Learned estimates of DFT results for materials that may not exist (not first-principles results):

CaRh4As3 [#123] was studied in ML-r2SCAN, where its mean interband ε2 from 800 to 2500 nm equals 28.4.

Ru4O3 [#148] was studied in ML-r2SCAN, where its mean interband ε2 from 800 to 2500 nm equals 47.3.

Zr6IrAg5 [#128] was studied in ML-r2SCAN, where its mean interband ε2 from 800 to 2500 nm equals 45.8.

Within ML-r2SCAN, Tb2PdIr5 [#55] is found to have a mean interband ε2 from 800 to 2500 nm of 55.3.

Within ML-r2SCAN, Sc3LaAl12 [#123] is found to have a mean interband ε2 from 800 to 2500 nm of 22.4.

Within ML-r2SCAN, SnRh3Te6 [#146] is found to have a mean interband ε2 from 800 to 2500 nm of 25.8.

BaNiCuMg [#187] was studied in ML-r2SCAN, where its mean interband ε2 from 800 to 2500 nm equals 28.4.

Mn2AgZn9 [P4/mmm] was studied in ML-r2SCAN, where its mean interband ε2 from 800 to 2500 nm equals 51.4.